ML-HSE06 predicts that melt-quenched amorphous Ge29Sb2S69 (at.%) (remark: a learned potential made the glass) has an estimated electronic band gap ignoring tail states of 3.1 eV.
ML-r²SCAN predicts that melt-quenched amorphous SiO2–MgO–TiO2 (54 mol% SiO2, 40 mol% MgO, 6 mol% TiO2) (remark: a learned potential made the glass) has an estimated band gap Eg including band-tail states of 3.3 eV.
ML-HSE06 gives amorphous Si70Ta30 oxynitride with 28% N (remark: a learned potential made the glass) an estimated band gap Eg including band-tail states of 3.4 eV.
ML-r²SCAN gives melt-quenched amorphous Si0.51Al0.3Y0.19O0.97N0.52 (remark: a learned potential made the glass) an estimated band gap Eg including band-tail states of 3.5 eV.